# Learned estimates of DFT results for known or invented materials (not first-principles results)

ML-r2SCAN+U run on monoclinic MgFeO₂ in P2₁/c, No. 14 finished: electron band mass = 0.4 m_0
ML-r2SCAN+rVV10 run on rhombohedral Cs₂KAu₃As₂ in R-3m, No. 166 finished: electron band mass = 0.3 m_0
ML-r2SCAN+rVV10 run on monoclinic NaLiZr₂Ag₂Te₃Se₃ in Pm, No. 6 finished: electron band mass = 0.8 m_0
ML-r²SCAN run on TlPrF4 in Pnma finished: electron band mass = 0.9 m_0
ML-r²SCAN run on monoclinic Sr₂Mg₃Ti₃Si₅O₂₁ in P2₁/m, No. 11 finished: electron band mass = 12 m_0
ML-r2SCAN+rVV10 run on monoclinic LaICl₂ in P2₁/m, No. 11 finished: electron band mass = 25 m_0
ML-r2SCAN+rVV10 run on triclinic C₈H₉N₃O₂S₂ in P-1, No. 2 finished: electron band mass = 5 m_0
ML-r2SCAN+rVV10 run on triclinic C₁₅H₁₃FN₂O₂ in P-1, No. 2 finished: electron band mass = 7 m_0
ML-r²SCAN run on BaSrAl4O8 in P63 finished: electron band mass = 0.4 m_0
ML-r2SCAN+rVV10 run on triclinic MoTe₄Br in P-1, No. 2 finished: electron band mass = 0.6 m_0
ML-r2SCAN+rVV10, without spin-orbit coupling, over all directions run on monoclinic Ba₂CrIBr₂F₈ in Cm, No. 8 finished: electron band mass = 5 m_0
ML-r2SCAN+rVV10 run on triclinic C₂₀H₂₄Br₈O₆S₆ in P-1, No. 2 finished: electron band mass = 5 m_0